Task: estimate the ML-r²SCAN result for Hf15VO32 (space group Im-3m).
Answer: electronic permittivity by r2SCAN 4.97

Q: What does ML-DD-RSH-CAM give for a substitutional S impurity at the F site in LiAsF₆ (space group R-3) (remark: further charges may be stable)?
A: The transition level above valence band (0/-1) is 8.98 eV.

Task: estimate the ML-r²SCAN result for Ge₅Rh₂SeS₄ (space group C2).
Answer: predicted band gap 0.60 eV

Task: estimate the ML-PBE0 result for Ba2Bi2O5 (space group P-3).
Answer: electronic permittivity 3.89

Q: What does ML-HSE06 give for Hf₇Ir(P₂O₇)₈ (space group P1)?
A: The predicted band gap is 2.29 eV.

Q: What does ML-r²SCAN give for Li₅CaNbAl₂O₈ (space group Pbcn) (remark: without LO-TO splitting)?
A: The highest zone-center phonon frequency is 840 cm-1.

Q: What does ML-r²SCAN+U give for CuZnFe4O8 (space group F-43m)?
A: The formation energy is -1.54 eV/atom.

Q: What does ML-r²SCAN give for a neutral missing Ba atom in Ba₂CaAu₃Bi₄ (space group P-4m2) (Ba-rich regime)?
A: The formation energy is 3.47 eV.

Task: estimate the ML-HSE06 result for a Sb antisite on the S site in CuNiSbS₃ (space group P2₁2₁2₁) (remark: further charges may be stable).
Answer: transition level above valence band (+1/0) 0.25 eV

Task: estimate the ML-r²SCAN+rVV10 with HSE06 band edges result for a substitutional Li impurity at the Mg site in CaMg₂Bi₂ (space group P-3m1) (under the most favorable growth conditions for the defect) (remark: further charges may be stable).
Answer: formation energy with Fermi level in mid gap -0.25 eV

Task: estimate the ML-r²SCAN with HSE06 band edges result for a Ca antisite on the Be site in Ca₂CuBe₂P₃ (space group P1) (under the most favorable growth conditions for the defect) (remark: further charges may be stable).
Answer: formation energy with Fermi level in mid gap 1.94 eV

Task: estimate the ML-HSE06 result for Rb₂ZnCl₂F₂ (space group I4/mmm).
Answer: predicted band gap 5.82 eV